Machine-learning estimates, not calculations

A-type La2O3, O interstitial next to Sb at a site normally held by La / ML-HSE06 / binding energy (positive if they attract) (between neutral defects) 2.48 eV
InGaZnO4 in P2/m, complex of N on the O sublattice and Na occupying one Zn site at nearest-neighbour separation, an ordered alloy / ML-HSE06 / pair binding energy at total charge -1 -0.16 eV
cubic BN, Mn at an interstitial site and the N monovacancy on neighbouring sites / ML-HSE06 / binding energy associated with v_N(-1) + Mn_i(-1) → v_N–Mn_i(-2) 4.02 eV
diamond, first-neighbour pair formed by the Al_C substitutional defect and Au substituting for C / estimated HSE06 / neutral binding energy 4.2 eV
monoclinic ZrO2, nearest-neighbour pair of Ta substituting for Zr and one W atom in place of a host Zr atom / estimated HSE06 / binding energy with pair and constituents neutral 0.14 eV
rutile GeO2, nearest-neighbor pair of substitutional S on the O sublattice and In replacing a Ge atom / ML-predicted HSE06 / binding energy for In_Ge(+1) + S_O(+4) → In_Ge–S_O(+5) 3.08 eV
monoclinic HfO2 in P21/c, Co at an interstitial site paired with Se substituting for O at nearest-neighbour distance / ML-predicted HSE06 / binding energy evaluated at the host's own trapped hole's level -3.9 eV
4H-SiC in P63mc, Ti on Si's site next to vanadium (V, which isn't a vacancy) on Si's site / ML-predicted HSE / pairing energy for Fermi energy at mid-gap (positive means attraction) 0.21 eV
zinc-blende SiGe in F-43m, nearest-neighbor pair of P replacing a Si atom and substitutional Al on the Ge sublattice, an ordered alloy / surrogate HSE06 / stabilization energy of the pair in Al_Ge(-1) + P_Si(+1) → Al_Ge–P_Si(0) 0.68 eV
bulk 2H-MoS2, Ta replacing a Mo atom next to a Cu_i interstitial / surrogate HSE06 / binding energy in the neutral charge state 1.7 eV
wurtzite AlN in P63mc, K_i defect and Fe substituting for Al side by side / ML-predicted HSE06 / complex binding energy for total charge 0 1.03 eV
bixbyite Sc2O3, nearest-neighbour configuration of one Cl atom in place of a host O atom and Ag on the Sc sublattice / estimated HSE06 / energy lowering upon pairing, Ag_Sc(-2) + Cl_O(+1) → Ag_Sc–Cl_O(-1) 1.56 eV
ceria (CeO2) in Fm-3m, C_O-Zn_Ce complex / ML-estimated HSE06 / stabilization energy of the pair in C_O(+4) + Zn_Ce(-2) → C_O–Zn_Ce(+2) 3.18 eV
zinc-blende BAs, Ca on B's site next to Si on As's site / ML-estimated HSE06 / binding energy (positive if they attract) (Ca_B(0) + Si_As(-1) → Ca_B–Si_As(-1)) 0.26 eV
In0.5Ga0.5As, with In and Ga in alternate (001) planes (the real alloy is mostly random), complex of W in place of one Ga atom and Y on the In site / ML-predicted HSE06 / pair binding energy at total charge +2 -0.02 eV
HfZrO4 in Pc, vacancy of Zr next to a vacancy of Zr, an ordered alloy / estimated HSE06 / binding energy (positive if they attract) (v_Zr(-2) + v_Zr(-2) → v_Zr–v_Zr(-4)) 1.02 eV
cubic Y2O3, substitutional Sb on the Y site as a nearest neighbour of the Mo-on-Y substitution / ML-predicted HSE06 / binding energy associated with Mo_Y(+2) + Sb_Y(+2) → Mo_Y–Sb_Y(+4) -0.63 eV
wurtzite GaN, Ge on the Ga site paired with a Ni atom at an interstitial site / surrogate HSE06 / neutral-state association energy 0.04 eV
theta-Al2O3, Mg on the Al sublattice immediately neighbouring Y on the Al sublattice / ML-HSE06 / neutral complex dissociation energy 0.37 eV
diamond-cubic Ge, nearest-neighbour pair of a single C atom replacing Ge and the Sb_Ge substitutional defect / ML-estimated HSE06 / binding energy (positive if they attract) (C_Ge(0) + Sb_Ge(+1) → C_Ge–Sb_Ge(+1)) -0.05 eV
α-quartz SiO2, oxygen vacancy paired with a copper interstitial / ML-estimated HSE06 / pair binding energy for a Fermi level at the valence band's top -2.41 eV
β-Ga2O3 in C2/m, Nb_Ga-Si_O complex / ML-predicted HSE06 / complex binding energy, Nb_Ga(+2) + Si_O(0) → Nb_Ga–Si_O(+2) 0.54 eV
zinc-blende GaP, Br occupying one P site directly beside the N_P substitutional defect / estimated HSE06 / binding energy (positive if they attract) (Br_P(+2) + N_P(0) → Br_P–N_P(+2)) 0.12 eV
ZrSiO4 in I41/amd, Al on Si's site next to interstitial vanadium (V, which isn't a vacancy) / surrogate DFT-HSE06 / complex binding energy (> 0 is attractive) for neutral defects 5.13 eV